# A fitted model's guesses for materials that may not exist

F on O's site in Tb3Gd3U3ReO19 in P21 was studied in ML-HSE06 hybrid DFT (remark: further charges may be stable; 4f levels left out), where its (+1/0) charge transition level above the VBM equals 1.18 eV. Within ML-HSE06 hybrid DFT, Pd_Mg in tetragonal ordered Mg0.8Cd0.2S in I-4m2, #119 (remark: further charges may be stable) is found to have a (+1/0) charge transition level above the VBM of 0.60 eV. Within ML-r2SCAN+rVV10 with HSE06 band edges, V_As in rhombohedral Zn4HgAs4S in R3m, #160 (remark: further charges may be stable) is found to have a (+1/0) charge transition level above the VBM of 0.50 eV. Ba_Rb in monoclinic AuCu2RbS2 in C2/m, #12 was studied in ML-DD-RSH-CAM (remark: further charges may be stable), where its (+1/0) charge transition level above the VBM equals 2.60 eV. V_S in monoclinic ordered CaTe0.75S0.25 in P2/c, #13 was studied in ML-DD-RSH-CAM (remark: further charges may be stable), where its (+1/0) charge transition level above the VBM equals 2.11 eV. F on O's site in SrMg2O3 in P-3m1 was studied in ML-r2SCAN with HSE06 band edges (remark: further charges may be stable), where its (+1/0) charge transition level above the VBM equals 5.05 eV. Ba_K in rhombohedral Be4KP3 in R-3m, #166 was studied in ML-r2SCAN with HSE06 band edges (remark: further charges may be stable), where its (+1/0) charge transition level above the VBM equals 1.44 eV. Pb_Si in tetragonal In2MgSiP4 in I-42m, #121 was studied in ML-HSE06 hybrid DFT (remark: further charges may be stable), where its (+1/0) charge transition level above the VBM equals 0.07 eV. Within ML-HSE06 hybrid DFT, S on P's site in Sr3P4 in Fdd2 (remark: further charges may be stable) is found to have a (+1/0) charge transition level above the VBM of 0.59 eV. Within ML-r2SCAN with HSE06 band edges, F_O in triclinic Sn3In4O12 in P1, #1 (remark: further charges may be stable) is found to have a (+1/0) charge transition level above the VBM of 2.74 eV. Cl_O in cubic TiSr6O8 in Fm-3m, #225 was studied in ML-HSE06 hybrid DFT (remark: further charges may be stable), where its (+1/0) charge transition level above the VBM equals 3.77 eV. Cr_O in orthorhombic PdCs2O2 in Immm, #71 was studied in ML-HSE06 hybrid DFT (remark: further charges may be stable), where its (+1/0) charge transition level above the VBM equals 1.02 eV. Within ML-r2SCAN+rVV10 with HSE06 band edges, Al_Be in tetragonal BeHgTe2 in I-42d, #122 (remark: further charges may be stable) is found to have a (+1/0) charge transition level above the VBM of 1.86 eV. Within ML-HSE06 hybrid DFT, As_S in monoclinic SbAsSe2S in P21/c, #14 (remark: further charges may be stable) is found to have a (+1/0) charge transition level above the VBM of 0.54 eV. Within ML-r2SCAN with HSE06 band edges, Zn_Se in tetragonal ordered ZnSe0.2S0.8 in I-4m2, #119 (remark: further charges may be stable) is found to have a (+1/0) charge transition level above the VBM of 1.74 eV. Within ML-HSE06 hybrid DFT, Se_As in cubic Ca3AsCl3 in Pm-3m, #221 (remark: further charges may be stable) is found to have a (+1/0) charge transition level above the VBM of 2.71 eV. Within ML-r2SCAN with HSE06 band edges, Si_Ga in tetragonal GaHg2CuS4 in I-4, #82 (remark: further charges may be stable) is found to have a (+1/0) charge transition level above the VBM of 0.93 eV. C_O in orthorhombic C2A (Ca2Al2O5) in Fmmm, #69 was studied in ML-r2SCAN with HSE06 band edges (remark: further charges may be stable), where its (+1/0) charge transition level above the VBM equals 2.02 eV. Within ML-HSE06 hybrid DFT, Er_Sr in orthorhombic Sr4Ba3O7 in Immm, #71 (remark: further charges may be stable; 4f levels left out) is found to have a (+1/0) charge transition level above the VBM of 3.89 eV. Sr on Ta's site in YTaNb2O6 in Cmcm was studied in ML-r2SCAN with HSE06 band edges (remark: further charges may be stable), where its (+1/0) charge transition level above the VBM equals 0.08 eV. Interstitial Mg in KMgF3 in Pm-3m was studied in ML-HSE06 hybrid DFT (remark: further charges may be stable), where its (+1/0) charge transition level above the VBM equals 8.40 eV. Te_As in hexagonal BaLiAs in P-6m2, #187 was studied in ML-r2SCAN+rVV10 with HSE06 band edges (remark: further charges may be stable), where its (+1/0) charge transition level above the VBM equals 1.14 eV. Sb on Sn's site in Zn2SnSe4 in I-4 was studied in ML-r2SCAN+rVV10 with HSE06 band edges (remark: further charges may be stable), where its (+1/0) charge transition level above the VBM equals 1.06 eV. V_V in monoclinic calcium metavanadate (CaV2O6) in C2/m, #12 was studied in ML-HSE06 hybrid DFT (remark: further charges may be stable), where its (+1/0) charge transition level above the VBM equals 1.57 eV.